Crystal; Symmetry; Method; Static dielectric constant κ
Y3Si2O8Cl; No. 62; ML-r2SCAN; 11